stannite-type CFTSe (001) surface, from the bulk band edges by ML-DFT-HSE06 -> ionization energy 5.39 eV
cubic CdMnIn₄O₈ (111) surface [F4̄3m, no. 216], from the bulk band edges by ML-DFT-HSE06 -> ionization energy 5.47 eV
triclinic Sn₃Cl₈F₄ (1̄11) surface [P1, no. 1], from the bulk band edges by ML-DFT-HSE06 -> ionization energy 9.31 eV
orthorhombic CsLaSiO₄ (201) surface [Pnma, no. 62], from the bulk band edges by ML-DFT-r2SCAN -> ionization energy 5.43 eV